According to ML-r2SCAN, intermetallic YScPdGa [Amm2, orthorhombic] has a shear modulus of 29.1 GPa.

According to ML-r2SCAN, Cr11Ni20TcO48 (chromium nickel technetium oxide) [F222, orthorhombic] has a shear modulus of 95 GPa.

According to ML-r2SCAN, cubic perovskite RbSrF3 has a shear modulus of 18.5 GPa.

According to ML-r2SCAN, Bi6OsO12 (bismuth osmium oxide) [P-1, triclinic] has a shear modulus of 27.7 GPa.

At the ML-r2SCAN+rVV10 level, intermetallic Ba8TiAl8Pt7 [P4/nmm, tetragonal] shows a shear modulus of 15.1 GPa.

At the ML-r2SCAN level, RbBaNaCdB6O12 [P321] shows a shear modulus of 25.3 GPa.

According to ML-r2SCAN, intermetallic Y2Tc2In [Immm, orthorhombic] has a shear modulus of 39.4 GPa.

At the ML-r2SCAN level, CsHS2O7 [P-1, triclinic] shows a shear modulus of 6.7 GPa.